# Values estimated by a neural network (not calculations)

* TbPS in Pnma: ML-r²SCAN 12 component of the elastic stiffness tensor in Voigt notation 33 GPa
* Ca2RuAl3 in P63/mmc, neutral Ca vacancy: ML-r²SCAN change in net spin moment caused by a single vacancy 0.00 μB
* BaP in P-62m, hexagonal: ML-r²SCAN+rVV10 and r²SCAN intensity of the strongest infrared line 224 km/mol
* ZnMnTiS4 in Cmme, orthorhombic: ML-r²SCAN lowest unscreened intraband plasma energy over electric-field directions 0.9 eV
* Cs3Rb2Ac5Hf5O20 in P21/c, monoclinic: ML-r²SCAN+SOC E_g (r2SCAN+SOC) 3.8 eV
* Hf36AlGe17C18 in C2, monoclinic: ML-r²SCAN total magnetic moment per atom 0.00 Bohr magnetons per atom
* Ta3CuPd2Rh6 in R3, rhombohedral: ML-r²SCAN imaginary dielectric function ε_2 (interband only) at 2 eV 29
* HgPdF5 in C2/c: ML-r²SCAN shifted to the HSE06 gap estimated absorption threshold measured from the band-gap energy 0.19 eV
* MgGaAlTe2Se2 in C2: ML-r²SCAN+rVV10 estimated minimum vertical gap between the valence and conduction bands 2.2 eV
* RuPtZn2 in P4/mmm: ML-r²SCAN (remark: probably metallic, and in good metals electrons carry most of the heat) κ_ph,min 1.0 W/m·K
* Sr2Y4Sb3N2 in I4/mmm, tetragonal: ML-r²SCAN+rVV10 reflectance (λ = 550 nm) 31 %
* WBi5Zn4 in P4/mmm: ML-r²SCAN Debye characteristic temperature 159 K
* MgHgAs4 in F222, orthorhombic: ML-r²SCAN+rVV10 estimated direct band gap with SOC 0.8 eV
* Pm-3m YZn(100) on Pnma NiSi(001): ML-r²SCAN+rVV10 shortest nearest-neighbor distance across the interface 2.5 Å
* C6H15Cl3N3Eu in P21/m, monoclinic: ML-r²SCAN+rVV10 shifted to the HSE06 gap direct optical absorption onset E_onset at 1 μm⁻¹ 2.3 eV
* CoPd2Pb in I4mm, tetragonal: ML-r²SCAN average sound velocity 1.9 km/s